Properties predicted by machine learning for possibly hypothetical materials (not simulated directly).

[ML-r²SCAN] ScTaPt14 [P4/mmm, No. 123]: volume-normalised absorption cross-section of a small spherical particle in water over 400–700 nm = 11.6 μm²/μm³
[ML-r²SCAN] Hf10Zr21TeC16 [R-3m]: volume-normalised absorption cross-section of a small spherical particle in water over 400–700 nm = 16.1 μm²/μm³
[ML-r²SCAN] Mg5PdAl4 [P4/mmm, No. 123]: volume-normalised absorption cross-section of a small spherical particle in water over 400–700 nm = 8.46 μm²/μm³
[ML-r²SCAN] Ti4Zn2Te [Fd-3m]: volume-normalised absorption cross-section of a small spherical particle in water over 400–700 nm = 15.1 μm²/μm³
[ML-r²SCAN] Hf4NiPt [I422, No. 97]: volume-normalised absorption cross-section of a small spherical particle in water over 400–700 nm = 16.7 μm²/μm³
[ML-r²SCAN] Sc2PdAu3 [P63/mmc, No. 194]: volume-normalised absorption cross-section of a small spherical particle in water over 400–700 nm = 18.2 μm²/μm³
[ML-r²SCAN] YIn2Ca4 [I4/mmm, No. 139]: volume-normalised absorption cross-section of a small spherical particle in water over 400–700 nm = 29.6 μm²/μm³
[ML-r²SCAN] La2Ir3Pd2Ca4 [C2, No. 5]: volume-normalised absorption cross-section of a small spherical particle in water over 400–700 nm = 16.2 μm²/μm³